Approximate values from a learned model for real and hypothetical materials:

We ran ML-r²SCAN on Y2PdIn3 [P3m1] and found that its bulk modulus B is 76 GPa.
We ran ML-r²SCAN on orthorhombic Ca2Rh2Fe3Sn intermetallic [Cmmm, orthorhombic] and found that its bulk modulus B is 92 GPa.